Output of a DFT surrogate for materials that may not exist (not first-principles results).

[ML-r2SCAN+rVV10 with HSE06 band edges] 1L arsenene supported on hafnium (0001) (remark: this method failed a lab check): electron barrier = 1.07 eV